Surrogate-model predictions

Q: What does surrogate HSE06 give for a tungsten-on-gallium substitution complexed with a gallium self-interstitial in β-Ga2O3 (C2/m)?
A: The binding energy (positive if they attract) (W_Ga(+1) + Ga_i(+3) → W_Ga–Ga_i(+4)) is -0.82 eV.

Task: estimate the estimated HSE06 result for a substitutional magnesium atom complexed with a substitutional antimony atom in Ge.
Answer: binding energy (positive if they attract) (Mg_Ge(-2) + Sb_Ge(+1) → Mg_Ge–Sb_Ge(-1)) 0.81 eV

Task: estimate the surrogate HSE06 result for a manganese-on-tin substitution complexed with the oxygen vacancy in rutile SnO2 (P4_2/mnm).
Answer: binding energy (positive if they attract) (Mn_Sn(-1) + v_O(+1) → Mn_Sn–v_O(0)) 1.08 eV

Task: estimate the ML-HSE06 result for a lanthanum-on-zinc substitution complexed with a zirconium-on-zinc substitution in InGaZnO4 (P2/m) (modeled as an ordered alloy).
Answer: binding energy (positive if they attract) (La_Zn(+1) + Zr_Zn(+2) → La_Zn–Zr_Zn(+3)) -0.41 eV

Q: What does ML-HSE06 give for a substitutional germanium atom complexed with a substitutional palladium atom in Si?
A: The binding energy (positive if they attract) (between neutral defects) is 0.1 eV.

Q: What does ML-predicted HSE06 give for a calcium-on-indium substitution complexed with the indium vacancy in bixbyite In2O3?
A: The binding energy (positive if they attract) (between neutral defects) is 1.42 eV.

Task: estimate the surrogate HSE06 result for a lutetium-on-hafnium substitution complexed with the hafnium vacancy in monoclinic HfO2 (P2_1/c).
Answer: binding energy (positive if they attract) (Lu_Hf(-1) + v_Hf(0) → Lu_Hf–v_Hf(-1)) 0.25 eV

Q: What does ML-predicted HSE06 give for a sodium-on-silicon substitution complexed with an yttrium-on-silicon substitution in sinoite (Si2N2O)?
A: The binding energy (positive if they attract) (Na_Si(0) + Y_Si(-1) → Na_Si–Y_Si(-1)) is 1.22 eV.

Task: estimate the ML-HSE06 result for Ta on Zr's site next to interstitial K in monoclinic ZrO2 (P21/c).
Answer: binding energy (positive if they attract) (Ta_Zr(0) + K_i(-1) → Ta_Zr–K_i(-1)) 0.32 eV

Task: estimate the ML-predicted HSE06 result for a beryllium interstitial defect complexed with a fluorine interstitial defect in GaN.
Answer: binding energy (positive if they attract) (between neutral defects) 4.14 eV

Q: What does ML-HSE06 give for a hafnium-on-zinc substitution complexed with a nitrogen-on-oxygen substitution in ZnO?
A: The binding energy (positive if they attract) (Hf_Zn(+2) + N_O(-1) → Hf_Zn–N_O(+1)) is 1.45 eV.

Q: What does ML-predicted HSE06 give for a substitutional beryllium atom complexed with a substitutional zinc atom in diamond (C)?
A: The binding energy (positive if they attract) (Be_C(-1) + Zn_C(-1) → Be_C–Zn_C(-2)) is 2.5 eV.